Rough figures, taken from calculations and perturbed at random

Within approximate HSE06, a P_Si-Zn_Si pair in diamond cubic Si is found to have a binding energy (positive if they attract) (P_Si(+1) + Zn_Si(-1) → P_Si–Zn_Si(0)) of 1.18 eV.
A Hᵢ-Hᵢ pair in α-GaN was studied in approximate HSE06, where its binding energy (positive if they attract) (H_i(-1) + H_i(+1) → H_i–H_i(0)) equals 1.48 eV.
Within approximate HSE06, a S_O-Sn_Hf pair in monoclinic HfO₂ (P2₁/c, monoclinic) (remark: S_O–Sn_Hf(+8) has rearranged away from the named sites; the host may rearrange around S_O–Sn_Hf(+8); S_O–Sn_Hf(+8) may not be converged; S_O(+8) may not be converged; a level of S_O–Sn_Hf may be missing) is found to have a binding energy (positive if they attract) (Fermi level at the host's own trapped hole's level) of -0.48 eV.
A N_O-Zn_Al pair in sapphire (Al₂O₃) was studied in approximate HSE06, where its binding energy (positive if they attract) (N_O(-1) + Zn_Al(-1) → N_O–Zn_Al(-2)) equals -1.1 eV.
Within approximate HSE06, an Y_Hf-Va_O pair in zircon-type HfSiO₄ is found to have a binding energy (positive if they attract) (Y_Hf(-1) + v_O(+2) → Y_Hf–v_O(+1)) of 0.35 eV.
Within approximate HSE06, a S_C-Nᵢ pair in 4H-SiC (P6₃mc, hexagonal) (remark: N_i can rearrange into a lower defect) is found to have a binding energy (positive if they attract) (between neutral defects) of 2.09 eV.
F on O's site next to interstitial O in beta-Ga2O3 (C2/m) was studied in approximate HSE06 (remark: the host may rearrange around F_O–O_i(+2)), where its binding energy (positive if they attract) (Fermi level at the host's own trapped hole's level) equals 0.13 eV.
Within approximate HSE06, Li on Zn's site next to Li on Zn's site in InGaZnO4 (P2/m) (an ordered alloy) (remark: the host may rearrange around Li_Zn–Li_Zn(0)) is found to have a binding energy (positive if they attract) (between neutral defects) of -0.04 eV.